Surrogate-model predictions

At the ML-HSE06 level, substitutional O on the N site as a nearest neighbour of the Y-on-Si substitution in beta-Si3N4 shows a binding energy for O_N(-1) + Y_Si(-1) → O_N–Y_Si(-2) of 0.38 eV.
According to ML-HSE06, Ge on Mo's site next to Zn on Mo's site in 2H-MoS2 has a binding energy for Ge_Mo(-1) + Zn_Mo(-2) → Ge_Mo–Zn_Mo(-3) of -0.4 eV.
At the ML-predicted HSE06 level, Sr replacing a Zr atom beside Sn substituting for Zr in monoclinic ZrO2 (remark: shallow levels aren't counted) shows a ε(0/-2) referenced to the valence band edge of 1.42 eV.
At the ML-predicted HSE06 level, substitutional Mn on the Ga sublattice next to an O atom occupying a P site in zinc-blende GaP (F-43m) (remark: shallow levels aren't counted) shows a E(-1/-2) − E_VBM of 2.08 eV.
At the ML-predicted r2SCAN level, I in interstitial configuration in the 0 charge state in SiC (P63mc) (4H) shows a hopping barrier for long-range diffusion of 1.4 eV.
According to estimated r2SCAN, Y interstitial, q = +3 in zinc-blende ZnSe has a kinetic barrier to long-range diffusion of 1.37 eV.
According to surrogate HSE06, substitutional In on the Si site immediately neighbouring P substituting for Si in sinoite (Si2N2O) has a complex binding energy with E_F at the valence band's top of 0.37 eV.
According to surrogate HSE06, vacancy-mediated Be_Ti (V_Ti partner), q = -6 in rutile TiO2 has a migration barrier of 1.48 eV.
According to ML-r2SCAN, Co_Si–V_Si pair in TiSi2 (Fddd) (C54) has a migration barrier of 1.28 eV.
According to ML-predicted HSE06, a complex of S replacing a N atom and W substituting for B in zinc-blende BN has a fixed-charge binding energy for S_N(+1) + W_B(+1) → S_N–W_B(+2) of -0.76 eV.
According to ML-predicted HSE06, Cd on In's site next to Nb on Ga's site in InGaZnO4 (P2/m) (an ordered alloy) has a neutral-state association energy of 3.13 eV.
According to ML-r2SCAN, Mo_i with charge +2 in Ge (Fd-3m) (diamond-cubic) has a kinetic barrier to long-range diffusion of 1.05 eV.
According to ML-estimated HSE06, As on Al's site next to Sr on Al's site in α-Al2O3 has a Fermi-level-dependent binding energy at the conduction band's bottom of -0.41 eV.
According to surrogate HSE06, Si(Ga) diffusing via V(Ga) in charge state 0 in GaSb (zinc-blende) has a migration barrier of 1.76 eV.
At the ML-predicted HSE06 level, As on O's site next to Ga on Mg's site in MgO (Fm-3m) shows a fixed-charge binding energy (q = +3) of -0.36 eV.
According to estimated HSE06, the Zn_Ga substitutional defect paired with F substituting for As at nearest-neighbour distance in ZB GaAs has a binding energy (positive if they attract) (F_As(0) + Zn_Ga(-1) → F_As–Zn_Ga(-1)) of 0.5 eV.
At the ML-estimated HSE06 level, Sb replacing a Sn atom next to interstitial K in tetragonal rutile SnO2 shows a binding energy (attraction positive) for Sb_Sn(+1) + K_i(+1) → Sb_Sn–K_i(+2) of -0.34 eV.
At the estimated HSE06 level, Na at a site normally held by Al immediately neighbouring the C_N substitutional defect in wurtzite AlN shows an association energy for C_N(+1) + Na_Al(+1) → C_N–Na_Al(+2) of 3.8 eV.
According to surrogate HSE06, a Mn atom at an interstitial site paired with an extra, interstitial Ni atom in silicon (remark: shallow levels aren't counted) has a +1/0 charge-state transition energy above the VBM of 0.94 eV.
According to ML-predicted HSE06, B on Ga's site next to Te on N's site in wurtzite GaN has an energy released by the reaction B_Ga(0) + Te_N(+2) → B_Ga–Te_N(+2) of 1.37 eV.
At the ML-HSE06 level, substitutional P on the O site with substitutional Na on the Si site as its nearest neighbour in quartz (SiO2) (P3221) shows a binding energy when E_F lies at mid-gap of 4.84 eV.
At the surrogate HSE06 level, a complex of the W_In substitutional defect and Ge at a site normally held by In at nearest-neighbour separation in zinc-blende InP (F-43m) shows a binding energy for E_F pinned at the valence band's top of -0.87 eV.
According to ML-predicted HSE06, the Ba_Hf substitutional defect next to an extra Ni atom between lattice sites in monoclinic HfO2 (remark: shallow levels aren't counted) has a ε(+2/+1) referenced to the valence band edge of 0.88 eV.
At the ML-predicted HSE06 level, a F interstitial beside Ba replacing an In atom in bixbyite In2O3 (remark: shallow levels aren't counted) shows a +1/0 level relative to the VBM of 0.51 eV.